All results below come from a machine-learned surrogate that estimates what the named method would give; none is a calculation or measurement. Some random noise has been added.

The surrogate HSE06 result for the defect-pair binding energy of vanadium at an interstitial site directly beside the Na_i defect in SnO (remark: all defects neutral) is -0.53 eV.
Entry for an adsorbed O atom adjacent to Si occupying one S site in monolayer WS2: surrogate HSE06 binding energy (cost of moving the two defects far apart, all species neutral) = 2.74 eV.
The surrogate HSE06 defect binding energy (pair and separate parts all uncharged, positive means bound) for the V_W defect in the first coordination shell of the As-on-W substitution in monolayer WSe2 is 1.02 eV.
We report the surrogate HSE06 pairing energy (isolated neutral defects minus neutral pair, positive if bound) for substitutional P on the C site paired with Be substituting for Si at nearest-neighbour distance in SiC (P63mc) as 3.60 eV.
For the pairing energy (isolated neutral defects minus neutral pair, positive if bound) for a pair of adjacent defects in HfO2 (Pca21) comprising the S-on-O substitution and an interstitial Au atom, the surrogate HSE06 value is about 0.7 eV.
The surrogate HSE06 result for the defect binding energy (pair and separate parts all uncharged, positive means bound) of substitutional N on the P site with Au occupying one Ga site as its nearest neighbour in GaP is 0.29 eV.
For the product of an extra N atom between lattice sites falling into the O vacancy in rutile TiO2 (remark: all defects neutral), the pair binding energy expected from surrogate HSE06 is 4.6 eV.
In this work, the pair dissociation energy (energy needed to split the neutral pair into isolated neutral defects) for P substituting for O in the first coordination shell of P on the Sn sublattice in SnO2 (P42/mnm) at the surrogate HSE06 level is 3.61 eV.
The surrogate HSE06 prediction for the defect-pair binding energy of S occupying one O site and Te on the O sublattice side by side in rutile TiO2 (remark: all defects neutral) is 0.56 eV.
For the binding energy (drop in energy from two distant neutral defects to one neutral pair) of the nearest-neighbour configuration of a single Au atom replacing Ca and a single Cl interstitial in CaF2, surrogate HSE06 yields 3.0 eV.
